# Approximate values from a learned model for known or invented materials (not calculations)

* Mg2Si3O8 (C2/m): ML-r2SCAN meta-GGA bulk modulus 190 GPa
* Zr3Sc14TiGe7Pt21 (R-3m): ML-r2SCAN meta-GGA bulk modulus 155 GPa
* Na2BeSiS4 (Pc): ML-r2SCAN meta-GGA bulk modulus 44 GPa
* Cs3OCl (P63/mmc): ML-r2SCAN+rVV10 bulk modulus 16 GPa
* technetium dioxide (TcO2) (C2/m): ML-r2SCAN meta-GGA bulk modulus 207 GPa
* GaTlCs6Sb4 (I222): ML-r2SCAN meta-GGA bulk modulus 11 GPa
* Ti6ScTa (Fm-3m): ML-r2SCAN meta-GGA bulk modulus 103 GPa
* As2P3S10 (P-1): ML-r2SCAN+rVV10 bulk modulus 15 GPa
* Zn3PdLa (Cmcm): ML-r2SCAN meta-GGA bulk modulus 84 GPa
* MgBeGaAsTe2 (P63mc): ML-r2SCAN+rVV10 bulk modulus 55 GPa
* Zn4Rh2Ca3 (C2/m): ML-r2SCAN meta-GGA bulk modulus 58 GPa
* Al2Mn6Ti6Ra (Pmma): ML-r2SCAN meta-GGA bulk modulus 58 GPa
* BiNaSb (P63mc): ML-r2SCAN+rVV10 bulk modulus 28 GPa
* Mg4BaO5 (I-4): ML-r2SCAN meta-GGA bulk modulus 97 GPa
* CuCs7Se8S4 (I41): ML-r2SCAN meta-GGA bulk modulus 13 GPa
* La9Tl6Te3Pd4S2 (P-4m2): ML-r2SCAN meta-GGA bulk modulus 64 GPa